{"formula": "BiNiRhAl", "sg": "F4̄3m", "xc": "ML-DFT (r2SCAN)", "Debye-averaged speed of sound [km s⁻¹]": 1.67}
{"formula": "Mn2Zn2OF7", "sg": "Immm", "xc": "ML-r2SCAN+U", "energy separation to the next valence band of the same spin [eV]": 0.175}